| Formula | Space group | Theory | −ε_1/ε_2 at 633 nm |
|---|---|---|---|
| GaSi₁₂Ni₆Rh₂ | Immm | ML-r²SCAN | 0.0 |
| Mg₃Pd₄Sb₂ | C2/m | ML-r²SCAN | 0.1 |